Learned estimates of DFT results for known or invented materials.

- Ta3Cu6P2NO16 [Cmc21]: ML-r²SCAN electron effective mass m* 3.0 m₀
- melt-quenched amorphous La0.72Ba0.28O1.04N0.213: ML-r2SCAN with HSE06's shift (remark: a learned potential made the glass; this method failed a lab check) predicted Tauc band gap 2.89 eV
- CaGd2NiO5 [Immm], T/K = 300: ML-r2SCAN+U isotope-pure lattice thermal conductivity (LTC) 2.33 W/(m·K)
- monolayer SnO on As(0001): ML-r2SCAN+rVV10 with HSE06 band edges (remark: this method failed a lab check) electron barrier height 2.04 eV